Neural-network predictions for known or invented materials (not calculations):

| Crystal | Functional | Ideal work of separation (unrelaxed) [J m⁻²] |
|---|---|---|
| monolayer HfSe2 on NiSi2(111) | ML-r²SCAN+rVV10 | 0.6 |
| monolayer ZrS2 on Ag(111) | ML-r²SCAN+rVV10 | 0.9 |
| IrTe$_2$/1L-MoSSe (Se side down) | ML-r²SCAN+rVV10 | 0.3 |
| monolayer SnSe on NiSi2(111) | ML-r²SCAN+rVV10 | 1.0 |